Rough figures, taken from calculations and perturbed at random.

We consider N vacancy in beta-Si3N4 (P63/m), for which the approximate PBE0 trap level Et − Ev (0/-) is about 3.4 eV.
If approximate PBE0 is used for a pair made of an oxygen-site vacancy and a lanthanum substitutional on hafnium in HfSiO4 (I4_1/amd), the resulting trap level Et − Ev (-/2-) is about 7.3 eV.
In the approximate r²SCAN description of a pair made of a selenium-site vacancy and a selenium-site vacancy in zinc-blende ZnSe (F-43m), the trap level Et − Ev (4+/2+) is 0.38 eV.
Within the approximate r²SCAN approximation, the trap level Et − Ev (+/0) for a pair made of a magnesium substitutional on boron and a carbon substitutional on nitrogen in h-BN takes the value 0.6 eV.
Approximate PBE0 predicts the trap level Et − Ev (-/3-) for a pair made of the hydrogen interstitial and a zirconium-site vacancy in ordered Hf0.5Zr0.5O2 (Pc, an ordered alloy) to be 1.70 eV.
Estimated trap level Et − Ev (+/0) for a pair made of gallium on the arsenic site and a boron substitutional on gallium in zinc-blende GaAs (remark: B_Ga–Ga_As can rearrange into a lower defect) (approximate HSE): about 0.23 eV.
The value we adopt for the approximate PBE0 trap level Et − Ev (2+/+) of a pair made of a tin substitutional on hafnium and a magnesium substitutional on hafnium in monoclinic HfO2 (P2_1/c) (remark: the host may rearrange around Mg_Hf–Sn_Hf(+2); the host may rearrange around Mg_Hf–Sn_Hf(+1); a lower state of Mg_Hf–Sn_Hf(+1) may be missing) is about 0.14 eV.
In approximate r²SCAN, the trap level Et − Ev (0/-) associated with a pair made of a tin substitutional on hafnium and a lutetium substitutional on hafnium in m-HfO2 is about 0.0 eV.
For a hafnium-site vacancy in monoclinic HfO2 (P2_1/c) (remark: the host may rearrange around v_Hf(-1); v_Hf(-4) may not be converged), we find the approximate PBE0 trap level Et − Ev (-/4-) to be about 2.6 eV.
We consider a pair made of a tantalum substitutional on hafnium and a magnesium substitutional on hafnium in HfO2 (Pca2_1) (remark: the host may rearrange around Mg_Hf–Ta_Hf(+2); the host may rearrange around Mg_Hf–Ta_Hf(+1); a lower state of Mg_Hf–Ta_Hf(+2) may be missing), for which the approximate PBE0 trap level Et − Ev (2+/+) is about 0.6 eV.
The approximate HSE data give the trap level Et − Ev (0/2-) for a pair made of a zirconium substitutional on scandium and a magnesium substitutional on scandium in C-type Sc2O3 as about 5.6 eV.
This section concerns a pair made of a phosphorus substitutional on silicon and a magnesium substitutional on silicon in α-quartz SiO2 (P3_221), whose trap level Et − Ev (0/-) in approximate r²SCAN is about 1.7 eV.
